formula	theory	result
rutile-type titanium dioxide (100)–nickel monoaluminide (110) interface	ML-r2SCAN+rVV10 with HSE06 band edges	n-type SBH 0.29 eV
Sc on GaP(110)	ML-r2SCAN	γ_int -3.11 J m-2